Estimates from a network trained on simulations for materials that may not exist.

With ML-r²SCAN, we obtain for Mg3Au4Ga (I4/mmm) an intraband plasma frequency of 7.63 eV. With ML-r2SCAN+rVV10 with HSE06 band edges, we obtain for I41/amd Sn(101) on I4/mmm Ca2ZnN2(001) (remark: this method failed a lab check) a ΦBn of 0.64 eV. With ML-r2SCAN+rVV10 with HSE06 band edges, we obtain for orthorhombic InPO₄(001)/monoclinic Ba₂TiO₄(101̄) a valence band discontinuity ΔEv (positive if higher in InPO₄) of 0.06 eV. Calculations on Sm on Sr's site in SrGa2Ge2O8 (P21/c) (in the growth that favours it most) with ML-r2SCAN with HSE06 band edges (remark: further charges may be stable) yield a defect formation energy E^f for a mid-gap Fermi level of -0.23 eV. Calculations on VZn₃/AlGaAs₂(001) with ML-r2SCAN with HSE06 band edges (remark: this method failed a lab check) yield a ΦBn of 0.99 eV. With ML-r2SCAN+rVV10, we obtain for a Pt(001)/Mg-terminated cubic perovskite-structured KMgF₃(001) stack (remark: this method failed a lab check) a W_sep of 0.59 J/m2. Calculations on the (011) surface of ZrTiC (Imma) with ML-GGA-PBEsol yield a surface energy γ of 2.44 J/m2. With ML-r2SCAN+rVV10, we obtain for R-3c AlF3(11-20) on R-3m CaUO4(01-12) (remark: this method failed a lab check) a W_sep of 1.31 J/m2. Calculations on amorphous Si-Ti-O (cation ratio Si:Ti = 68:32) with ML-r²SCAN (remark: a learned potential made the glass) yield an energy of formation per atom of -2.94 eV per atom. With ML-HSE, we obtain for AgMnPaS4 (P-43m) a high-frequency dielectric constant ε∞ of 6.45. With ML-r²SCAN, we obtain for the (102) surface of Tc3Co4Si (I4/mmm) a ΔE_H₂O* (r2SCAN) of -0.74 eV. With ML-r2SCAN+rVV10 with HSE06 band edges, we obtain for a fluorine substitutional on tellurium in In₄HfTe₄ (R3̄) (remark: further charges may be stable) a (+/0) defect level above the top of the valence band of 0.38 eV.